ML-r²SCAN+rVV10 with HSE06 band edges gives a Mo atom occupying a vanadium lattice site in O$_9$Se$_2$V$_2$ in P2$_1$/c, No. 14 (remark: further charges may be stable) a (+/0) level relative to the valence band maximum of 2.39 eV.